Values estimated by a neural network for possibly hypothetical materials.

ML-r2SCAN+rVV10 run on P63/mmc TiSe(10-10) on P-3m1 SnS2(0001) (remark: this method failed a lab check) finished: work of separation = 0.5 J/m²
ML-r2SCAN+U run on FeScTaO5 (P-1) (remark: without LO-TO splitting) finished: top optical phonon = 823 cm-1